| formula | space group | theory | result |
|---|---|---|---|
| ordered MoSe2.625S0.375 | Pnnm | ML-PBEsol+U | electronic permittivity 10.6 |
| Pt3Na4Se5 | Fmmm | ML-r2SCAN meta-GGA | electronic permittivity by r2SCAN 7.30 |
| URbSe2F | P21/m | ML-r2SCAN and r2SCAN+rVV10 | electronic permittivity 4.62 |
| SnCd2Ca5Br16 | Cm | ML-HSEsol | electronic permittivity 3.35 |
| MoWSeS3 | P3m1 | ML-HSE06 hybrid DFT | electronic permittivity 11.2 |
| Ta2TiZrBa2Rb2O12 | Pmm2 | ML-r2SCAN meta-GGA | electronic permittivity by r2SCAN 4.80 |
| CaCl2F8 | C2/c | ML-r2SCAN and HSE06 | electronic permittivity 2.30 |
| Li2Mg3Ti3FeO10 | Cc | ML-HSE06 hybrid DFT | electronic permittivity 4.26 |
| TaRuBaO6 | P312 | ML-HSE06 hybrid DFT | electronic permittivity 4.40 |
| TiBaN2 | I41/amd | ML-r2SCAN meta-GGA | electronic permittivity 7.72 |
| CoMgGe2O6 | P-1 | ML-r2SCAN+U and HSE06 | electronic permittivity 3.39 |
| WAl2N4 | P-62c | ML-HSE06 hybrid DFT | electronic permittivity 5.35 |
| Zr3Pb7O20 | Cmmm | ML-r2SCAN meta-GGA | electronic permittivity 5.79 |
| Ba4O4Se3 | Amm2 | ML-HSE06, on the structure from r2SCAN+rVV10 | electronic permittivity in HSE06 4.45 |
| PbB2O3F2 | P31m | ML-HSE06 hybrid DFT | electronic permittivity 3.19 |
| LiCs2AsO4 | Cmc21 | ML-HSE06 hybrid DFT | electronic permittivity 2.66 |